Machine-learning estimates for known or invented materials:

Formula & Space group & Case & Method & Activation energy for migration [eV] \\
\hline
Zn$_{4}$Si$_{10}$O$_{23}$F$_{2}$ & P4/nbm & migration of the Si interstitial, ion charge: 2, path: the easiest & ML-HSE06 on a learned potential's paths & 1.99 \\